# Approximate values from a learned model (not calculations)

formula & space group & case & functional & remark & result \\
\hline
cubic Na$_{2}$ZnF$_{4}$ (sodium zinc fluoride) & #227 & (311) surface & ML-DFT (r2SCAN) & - & surface energy σ 0.59 J m⁻² \\
BiSnSe3 & P-31m & at 300 K & ML-r2SCAN+rVV10 & - & isotope-pure lattice thermal conductivity (LTC) 2.11 W/m·K \\
cubic MoSb (molybdenum antimonide) & #216 & - & ML-r2SCAN+rVV10 & - & formation energy 0.26 eV/atom \\
amorphous Al–P–O (17.8 at.% Al, 15.8 at.% P and 66.3 at.% O) & - & - & ML-r2SCAN+rVV10 & a learned potential made the glass & density 2.60 g/cm3 \\
V$_{3}$Sn/O-terminated diamond(110) interface & - & - & ML-DFT (r2SCAN) & - & interfacial energy -3.60 J m⁻² \\
amorphous Zn–In–Ga–O (20.3 at.% Zn, 16.7 at.% In, 7 at.% Ga and 55.9 at.% O) & - & - & ML-r2SCAN+rVV10 & a learned potential made the glass & density 6.10 g/cm3 \\
amorphous As42Sb22Se36 & - & - & ML-r2SCAN with HSE06's shift & a learned potential made the glass; this method failed a lab check & estimated optical band gap (Tauc) 0.96 eV \\
tetragonal RbCu$_{4}$Se$_{3}$ (rubidium copper selenide) & #123 & $\mathrm{Va_{Se}}$ (q = 0) center, Se-rich & ML-DFT (r2SCAN) & - & E$_{f}$ 1.94 eV \\
1L GeSe/As(01$\bar{1}$2) & - & - & ML-r2SCAN+rVV10 with HSE06 band edges & this method failed a lab check & electron injection barrier 1.17 eV \\
rhombohedral Ta$_{2}$V$_{3}$Mo intermetallic & #166 & (01$\bar{1}$5) surface & ML-DFT (r2SCAN) & - & WF 4.05 eV \\
amorphous SiO$_{2}$/HfO$_{2}$ with a mixed-oxide dipole layer (75% Ta, 25% Ho) & - & - & ML-DFT (r2SCAN) & a learned potential made the glass; this method failed a lab check; the HfO2 is largely crystalline & shift in threshold voltage -0.132 V \\
trigonal NiCoMnMo$_{4}$Fe$_{7}$N$_{7}$SeS$_{7}$Cl$_{6}$ & #147 & - & ML-r2SCAN+rVV10 & - & estimated electronic band gap 0.04 eV \\
monoclinic CdVO(PO$_{4}$) & #15 & - & ML-r2SCAN+U & - & m$_{e}$* 2.33 m₀ \\
GaAs$_{1-x}$Sb$_{x}$ (x = 0.75)/InP heterojunction (substrate: GaAs(001)) & - & - & ML-HSE06 + spin-orbit coupling & this method failed a lab check & valence band offset ΔE$_{v}$ (positive if lower in InP) 1.19 eV \\
W3Mo3Te8 & R-3 & (3-2-12) surface & ML-DFT (r2SCAN) & - & ΔE_O* (r2SCAN) 0.42 eV \\
Ca(001) bonded to MoO$_{2}$(100) & - & - & ML-r2SCAN+rVV10 & this method failed a lab check & work of separation 2.44 J m⁻² \\